Approximate values: calculated results with some random noise added.

In the case of a-ZrO₂ with a largely disordered Sr overlayer, with 2 O/nm² at the interface (remark: a learned potential made the glass), the rigid work of separation from approximate r2SCAN is 3.19 J/m^2.
Approximate r2SCAN predicts the free energy change per solute atom on segregation from the bulk to grain boundaries for Ir in the Al matrix (T = 850 K) to be -0.69 eV.
Based on approximate r2SCAN, the ΔE relative to the closest pair (lowest found, q = 0, d = 4.37 Å) for the Y_Al–Ga_Al complex in wurtzite AlN is estimated at about 0.11 eV.
The approximate HSE06 number for the binding energy E_b (energy cost of separating the pair) for neutral defects of the Vac_Zn–N_Se complex in zinc-blende ZnSe (remark: the host may rearrange around N_Se–v_Zn(0); N_Se–v_Zn can rearrange into a lower defect) is 0.73 eV.
For the valence-band edge of In₀.₅₆₂₅Al₀.₄₃₇₅P above that of In₀.₃₇₅Ga₀.₆₂₅As of the In₀.₅₆₂₅Al₀.₄₃₇₅P/In₀.₃₇₅Ga₀.₆₂₅As heterojunction, pseudomorphic on GaP₀.₅Sb₀.₅(001), approximate HSE06 + SOC yields -0.8 eV.
Approximate r2SCAN predicts the free energy change per solute atom on segregation from the bulk to grain boundaries for Y in the Ir matrix (T = 450 K) to be -1.63 eV.
For the conduction-band edge of CaNb₂O₄ above that of FeAs₂ of Pbcm CaNb2O4(010) on Pnnm FeAs2(010), approximate r²SCAN+rVV10 with HSE06 band edges yields about 1.58 eV.
Approximate PBE0 puts the binding energy E_b (energy cost of separating the pair) for Ca_Al¹⁻ + Y_Al⁰ ⇌ (Ca_Al-Y_Al)¹⁻ for the Y_Al–Ca_Al complex in wurtzite AlN at about -0.26 eV.
Within approximate HSE06, the binding energy E_b (energy cost of separating the pair) for neutral defects for the Sn_In–Si_Ga complex in CuAu-I ordered InGaAs₂ (#115, ordered mixed crystal) comes to 0.0 eV.
For a system consisting of the Zn_In–Mg_In complex in bixbyite In₂O₃ (#206), the approximate HSE06 metastable E_c − ε(2-/1-) is 0.90 eV.
The approximate r2SCAN functional places the ε(2-/1-) − E_v for the Cl_O–C_O complex in monoclinic ZrO₂ (#14) (remark: a level of C_O–Cl_O may be missing) at 4.24 eV.
For the solute segregation energy at the strongest trapping site of Ge in the Ir matrix (T = 600 K), approximate r2SCAN yields -1.04 eV.
The approximate r2SCAN result for the metastable ε(3+/4+) − E_v of the N_O–Ge_Al complex in alpha-Al₂O₃ (remark: Ge_Al–N_O(+4) may not be converged) is -0.33 eV.
Modelling BiOCl on HfSe2 with approximate r²SCAN+rVV10 with HSE06 band edges, one finds that the conduction-band edge of BiOCl above that of HfSe₂ is about -0.42 eV.
